Estimates, from a fitted model

Columns: ML-estimated band gap [eV]; ML-estimated Young's modulus [GPa]
CuC0.96O0.04SNI0.04 is 3.74, 37.3
Sn0.15Te0.1Pb0.9S0.85 is 0.61, 58
Ba5Te4Se is 3.09, 48.2
I6PrRb3 (Fm-3m, cubic) is 3.67, 12.9
P2S3 is 3.11, 27.0
GeSe0.56S0.44 is 1.33, 49.6
Sn0.3Hf0.7S2 is 1.80, 62
PbTe0.552O0.048Se0.35S0.05 (Fm-3m, cubic) is 0.34, 61
CaNaAs is 1.45, 64
Na3Tm3Cd2S8 is 3.36, 70
Cs3SmAs2O8 is 5.15, 57
Rb0.98Tl0.02NdSe2 is 2.88, 54
Sr2PtO4 is 1.85, 143
HoNaSe2 is 3.11, 66
Al0.78Ga0.22As is 2.20, 106
KGaS2 is 3.65, 37.4
LaKSiS4 is 3.86, 37.6
MnCu2HgSe4 is 0.71, 48.6
Ni2BiLiO4 is 2.27, 121
PtCs2Br4I2 is 1.52, 17.5
CuGaRb4P2S12 is 2.32, 24.1
Zn0.8Ni0.2Bi2O6 is 1.64, 136
In0.58Ga0.42N is 1.66, 190
Tm6Co3Ag2O13 is 2.44, 142